Crystal & Space group & Method & Shear modulus [GPa] \\
\hline
Sc8Co2CuC8 & P4/nmm & ML-r²SCAN & 93 \\